Estimated by a model fitted to DFT

{"compound": "4H-SiC", "space_group": "P63mc", "system": "Sr on C's site next to interstitial N", "method": "estimated HSE06", "binding energy (Fermi level at mid-gap) [eV]": 1.67}
{"compound": "wurtzite GaN", "system": "Te on N's site next to interstitial F", "method": "surrogate HSE06", "binding energy for Te_N(+2) + F_i(+1) → Te_N–F_i(+3) [eV]": 0.94}
{"compound": "monoclinic HfO2", "space_group": "P21/c", "system": "F replacing an O atom next to a Ni interstitial", "method": "ML-predicted HSE06", "complex binding energy for total charge +3 [eV]": -0.46}
{"compound": "β-Ga2O3", "system": "nearest-neighbor pair of Ti in place of one Ga atom and O substituting for Ga", "method": "surrogate HSE06", "charge-conserving binding energy for O_Ga(+2) + Ti_Ga(+1) → O_Ga–Ti_Ga(+3) [eV]": -0.28}
{"compound": "theta-Al2O3", "space_group": "C2/m", "system": "nearest-neighbour pair of a single Na atom replacing Al and a single Hf atom replacing Al", "method": "ML-estimated HSE06", "energy lowering upon pairing, Hf_Al(+1) + Na_Al(-1) → Hf_Al–Na_Al(0) [eV]": 0.8}
{"compound": "wurtzite AlN", "system": "Si_Al-Co_i complex", "method": "surrogate HSE06", "equilibrium binding energy at the conduction band's bottom [eV]": 1.22}
{"compound": "c-In2O3", "system": "Ta on In's site next to interstitial Cl", "method": "ML-HSE06", "binding energy associated with Ta_In(+2) + Cl_i(+1) → Ta_In–Cl_i(+3) [eV]": -0.58}